Neural-network predictions (not calculations):

We ran ML-r²SCAN+rVV10 on the (101̄) surface of Ba1 Ge1 S1 Se1 in #11 and found that its surface energy per unit area is 0.4 J m-2.
We ran ML-r²SCAN+rVV10 on a Bi(0001) contact to 1L PbI₂ and found that its ideal work of separation (unrelaxed) is 0.2 J m-2.
When TmCo₃B₂ (thulium cobalt boride) in #191 is calculated with ML-r2SCAN, the mean linear CTE at room temperature is 8 ppm/K.
When a NiTe₂ contact to 1L MoSe₂ is calculated with ML-r²SCAN+rVV10 with HSE06 band edges (remark: this method failed a lab check), the φBn is 0.8 eV.
We ran ML-r2SCAN on Co1 Cu5 Mg1 Ni5 Sn6 in #47 and found that its enthalpy of formation is -0.1 eV per atom.
We ran ML-r²SCAN+rVV10 with HSE06 band edges on Pt3Sn(111) on K-ended KMgF3(001) (cubic perovskite structure) and found that its φBn is 5.6 eV.
When Ga₇AlSe₂₀ (gallium aluminum selenide) in #8 is calculated with ML-r2SCAN, the ε_elec from r2SCAN is 8.
We ran ML-PBEsol on the (110) surface of TaReO2 in Pnma and found that its work function φ is 4.4 eV.
We ran ML-HSE06 on Ge1 O5 Pb1 Sr1 in #2 and found that its high-frequency dielectric constant ε∞ is 3.8.
When intermetallic Ca₅Mn₂Al in #140 is calculated with ML-r2SCAN, the predicted energy band gap is 0.0 eV.
When the (102) surface of Sb3AsS6 in P21/m is calculated with ML-r²SCAN+rVV10, the surface energy per unit area is 0.2 J m-2.
We ran ML-r2SCAN on intermetallic HfCoNi₄ in #216 and found that its predicted energy band gap is 0.0 eV.
When a-Sn₂₄.₂Ga₅.₆W₃.₃O₆₆.₈ is calculated with ML-r²SCAN+rVV10 (remark: a learned potential made the glass), the E_form is -1.8 eV per atom.
We ran ML-r²SCAN+rVV10 on amorphous silver-tellurium (31 at.% Ag and 69 at.% Te) (remark: a learned potential made the glass) and found that its Young's modulus E is 32 GPa.
We ran ML-r2SCAN on Ba₄MgTa₃N₈ (barium magnesium tantalum nitride) in #166 and found that its enthalpy of formation is -1.2 eV per atom.
When Bi7O5Cl11 in C2 is calculated with ML-DD-r²SCANH with spin-orbit coupling, the predicted energy band gap is 4.3 eV.
When Br2 Cl2 Ge1 In2 in #12 is calculated with ML-r²SCAN+rVV10, the average electron effective mass is 0.4 mₑ.
When PrAg₂InS₄ (praseodymium silver indium sulfide) in #23 is calculated with ML-G0W0 with spin-orbit coupling (remark: 4f levels left out), the predicted energy band gap is 1.3 eV.
When intermetallic Sr₂MgGa₂ in #12 is calculated with ML-r2SCAN, the plasma energy is 2.8 eV.
We ran ML-r²SCAN+rVV10 with HSE06 band edges on the CuAl₂(101)/AlInP₂(001) [zincblende (100)] interface (remark: this method failed a lab check) and found that its φBn is 1.1 eV.
When MoTa on amorphous HfSiO4 is calculated with ML-r2SCAN (remark: a learned potential made the glass), the work of separation W_sep without relaxation is 2.0 J m-2.
When titanium in nickel at 450 K is calculated with ML-r2SCAN, the free energy of grain boundary segregation is -0.4 eV.
We ran ML-r²SCAN+rVV10 on amorphous lanthanum-bismuth-selenium (51 at.% La, 12 at.% Bi and 37 at.% Se) (remark: a learned potential made the glass) and found that its density (d) is 6.5 g cm⁻³.
When a-Si₂₆.₁Sc₆.₇Mg₂.₅O₆₄.₇ is calculated with an ML model of a learned potential, the mass per unit volume is 2.5 g cm⁻³.